ML estimates:

With ML-r²SCAN+rVV10 shifted to the HSE06 gap, we obtain for Cs2KCa2Br7 (C2/m) an energy at which direct absorption first reaches 1 per micrometre of 5.8 eV.
Calculations on Si10H10N4O2 (C2/c) with ML-r²SCAN+rVV10 shifted to the HSE06 gap yield an energy at which direct absorption first reaches 1 per micrometre of 4.0 eV.
Calculations on Ba2CoWO6 (R3) with ML-r²SCAN+U shifted to the HSE06 gap yield an energy at which direct absorption first reaches 1 per micrometre of 3.7 eV.
With ML-r²SCAN+rVV10 shifted to the HSE06 gap, we obtain for ordered K$_{0.5}$Rb$_2$Li$_{0.5}$GaAs$_2$ (#2) an energy at which direct absorption first reaches 1 per micrometre of 1.6 eV.
Calculations on Br$_6$SnV$_2$ (#163) with ML-r²SCAN+rVV10 shifted to the HSE06 gap yield an energy at which direct absorption first reaches 1 per micrometre of 3.1 eV.
With ML-r²SCAN+rVV10 shifted to the HSE06 gap, we obtain for PS$_2$Se$_2$Y (#2) an energy at which direct absorption first reaches 1 per micrometre of 2.7 eV.
Calculations on Fr4TcO5 (I4) with ML-r²SCAN shifted to the HSE06 gap yield an energy at which direct absorption first reaches 1 per micrometre of 2.0 eV.
Calculations on Sr7Pr2Hf3Sc2Ti3O25 (P21) with ML-r²SCAN+rVV10 shifted to the HSE06 gap yield an energy at which direct absorption first reaches 1 per micrometre of 4.6 eV.
Calculations on F$_{25}$Fe$_3$Mg$_3$NiRb$_3$Sr$_2$ (#74) with ML-r²SCAN+U shifted to the HSE06 gap yield an energy at which direct absorption first reaches 1 per micrometre of 3.8 eV.
Calculations on RbScHgBr6 (P312) with ML-r²SCAN+rVV10 shifted to the HSE06 gap yield an energy at which direct absorption first reaches 1 per micrometre of 3.5 eV.
Calculations on O$_6$SbScZn$_2$ (#38) with ML-r²SCAN+rVV10 shifted to the HSE06 gap yield an energy at which direct absorption first reaches 1 per micrometre of 4.3 eV.
With ML-r²SCAN+rVV10 shifted to the HSE06 gap, we obtain for Bi$_2$Cs$_9$La$_6$Pb$_6$S$_{24}$Th$_3$ (#2) an energy at which direct absorption first reaches 1 per micrometre of 1.6 eV.
With ML-r²SCAN+U+rVV10 shifted to the HSE06 gap, we obtain for As$_2$BeF$_{18}$Mn$_3$ (#3) an energy at which direct absorption first reaches 1 per micrometre of 4.9 eV.
Calculations on O$_6$Rb$_2$SiTe (#163) with ML-r²SCAN shifted to the HSE06 gap yield an energy at which direct absorption first reaches 1 per micrometre of 5.5 eV.
Calculations on ordered K$_{1.5}$Na$_{1.5}$Sc$_2$P$_3$O$_{12}$ (#1) with ML-r²SCAN shifted to the HSE06 gap yield an energy at which direct absorption first reaches 1 per micrometre of 6.7 eV.
With ML-r²SCAN shifted to the HSE06 gap, we obtain for CeMo$_3$O$_{12}$Rb$_2$ (#166) an energy at which direct absorption first reaches 1 per micrometre of 3.9 eV.
Calculations on C11H10BrF3N2O3S (P-1) with ML-r²SCAN+rVV10 shifted to the HSE06 gap yield an energy at which direct absorption first reaches 1 per micrometre of 4.2 eV.
Calculations on I$_4$Li$_2$Mg (#62) with ML-r²SCAN+rVV10 shifted to the HSE06 gap yield an energy at which direct absorption first reaches 1 per micrometre of 5.1 eV.
Calculations on C$_8$H$_{12}$N$_2$O$_3$ (#4) with ML-r²SCAN+rVV10 shifted to the HSE06 gap yield an energy at which direct absorption first reaches 1 per micrometre of 5.0 eV.
With ML-r²SCAN shifted to the HSE06 gap, we obtain for BaCaAs2S7 (Pnma) an energy at which direct absorption first reaches 1 per micrometre of 2.9 eV.
With ML-r²SCAN shifted to the HSE06 gap, we obtain for InLiSe$_3$U (#63) an energy at which direct absorption first reaches 1 per micrometre of 1.9 eV.
Calculations on Sr2Y9UAl3As2O28 (Cm) with ML-r²SCAN shifted to the HSE06 gap yield an energy at which direct absorption first reaches 1 per micrometre of 4.0 eV.
With ML-r²SCAN+rVV10 shifted to the HSE06 gap, we obtain for Cs$_2$Hg$_2$S$_7$ (#15) an energy at which direct absorption first reaches 1 per micrometre of 3.0 eV.
Calculations on Co$_2$F$_6$Zn (#162) with ML-r²SCAN+U shifted to the HSE06 gap yield an energy at which direct absorption first reaches 1 per micrometre of 5.5 eV.